| Formula | Method | Interfacial dipole energy [eV] |
|---|---|---|
| zirconium oxysulfide (110) (P213)/ScAlN2(010) (Pmc21) [wurtzite (10-10)] stack | ML-r²SCAN+rVV10 | 1.99 |
| Pm-3m PbTiO3(100) on R-3c AlF3(01-12) | ML-r²SCAN+rVV10 | -2.49 |
| gallium oxide (10-11) (R-3c)/calcium peroxide (001) (I4/mmm) stack | ML-r²SCAN+rVV10 | 1.08 |
| lithium fluoride (100) (Fm-3m)/zirconium oxysulfide (100) (P213) stack | ML-r²SCAN+rVV10 | -1.14 |
| TiW(100) (Fd-3m) [bcc (100)]/SrBiO3(10-1) (P21/c) stack | ML-r²SCAN+rVV10 | 0.09 |
| aluminum antimonide (111)B (F-43m)/molybdenum ditelluride (0001) (P63/mmc) stack | ML-r²SCAN+rVV10 | 0.49 |
| potassium hydride (100) (Fm-3m)/zinc diphosphide (001) (P43212) stack | ML-r²SCAN+rVV10 | -2.35 |
| SiC2N4(100) (Pn-3m)/barium sulfide (100) (Fm-3m) stack | ML-r²SCAN+rVV10 | 2.77 |